{"compound": "LiGeSbTe3", "space_group": "P2_1", "method": "ML-r2SCANh", "ion-clamped dielectric constant": 19.6}
{"compound": "SnSbHF9", "space_group": "C2/c", "method": "ML-r2SCAN meta-GGA", "ε_elec from r2SCAN": 2.13}
{"compound": "Na3BP2", "space_group": "P21/c", "method": "ML-r2SCAN meta-GGA", "ε_elec from r2SCAN": 4.61}
{"compound": "TlBiTe2", "space_group": "R-3m", "method": "ML-HSE06 hybrid DFT", "ion-clamped dielectric constant": 23.2}
{"compound": "GeB2P4O11", "space_group": "C2", "method": "ML-HSE06 hybrid DFT", "ion-clamped dielectric constant": 2.82}
{"compound": "KTl(HF2)2", "space_group": "I422", "method": "ML-r2SCAN meta-GGA", "ion-clamped dielectric constant": 2.42}
{"compound": "Rb2HgTeS", "space_group": "P2_1/m", "method": "ML-r2SCAN meta-GGA", "ε_elec from r2SCAN": 4.87}
{"compound": "Rb3GeF7", "space_group": "P4/mbm", "method": "ML-r2SCAN meta-GGA", "ε_elec from r2SCAN": 2.06}
{"compound": "Lu2MgHfO6", "space_group": "P21/c", "method": "ML-HSE06 hybrid DFT", "ion-clamped dielectric constant": 3.83}
{"compound": "LaAlF6", "space_group": "C2", "method": "ML-r2SCAN meta-GGA", "ion-clamped dielectric constant": 2.21}
{"compound": "LaTaON2", "space_group": "P1", "method": "ML-HSE06 hybrid DFT", "ion-clamped dielectric constant": 7.73}
{"compound": "Ba3W2O9", "space_group": "R-3c", "method": "ML-r2SCAN meta-GGA", "ion-clamped dielectric constant": 3.92}